bilayer VSe2Br2
functional: ML-r2SCAN+rVV10
remark: this method failed a lab check
work of adhesion (W$_{ad}$): 0.229 J/m2

bilayer Nb2AgSe4
functional: ML-r2SCAN+rVV10
remark: this method failed a lab check
work of adhesion (W$_{ad}$): 0.413 J/m2

BL Fe$_3$S$_4$
functional: ML-r2SCAN+rVV10
remark: this method failed a lab check
work of adhesion (W$_{ad}$): 0.381 J/m2

BL Ni$_3$Sn$_4$O$_{10}$(OH)$_2$
functional: ML-r2SCAN+rVV10
remark: this method failed a lab check
work of adhesion (W$_{ad}$): 0.456 J/m2

BL CoPtTe$_4$
functional: ML-r2SCAN+rVV10
remark: this method failed a lab check
work of adhesion (W$_{ad}$): 0.720 J/m2

BL NbTe$_2$I$_2$
functional: ML-r2SCAN+rVV10
remark: this method failed a lab check
work of adhesion (W$_{ad}$): 0.238 J/m2

BL LiSbO$_2$
functional: ML-r2SCAN+rVV10
remark: this method failed a lab check
work of adhesion (W$_{ad}$): 0.275 J/m2

bilayer 1T′-TiY2
functional: ML-r2SCAN+rVV10
remark: this method failed a lab check
work of adhesion (W$_{ad}$): 0.352 J/m2